{"compound": "Hf₂Ta₂Cl(103)", "space_group": "No. 139", "method": "ML-r2SCAN", "work function φ [eV]": 3.79}